Surrogate-model predictions

| Compound | Functional | Remark | Result |
|---|---|---|---|
| hexagonal Tc(0001)/fcc Cu(110) interface | ML-r2SCAN+rVV10 | - | work of separation (WoS) 3.65 J/m^2 |
| SrSnO<sub>3</sub>(001) covered by AgMg(110) | ML-r2SCAN+rVV10 | this method failed a lab check: a work of adhesion's change between two substrates | interfacial cleavage energy 2.02 J/m^2 |
| tetragonal Nb<sub>3</sub>Si<sub>2</sub>(100)/fcc Rh(100) interface | ML-r2SCAN+rVV10 | - | work of separation (WoS) 5.41 J/m^2 |
| cubic RhSi(100)/cubic BAs(100) interface | ML-r2SCAN+rVV10 | this method failed a lab check: work of separation | work of separation (WoS) 1.84 J/m^2 |